amorphous B71Au11W10Si8; ML-r2SCAN (remark: a learned potential made the glass); mass density 8.9 g/cm³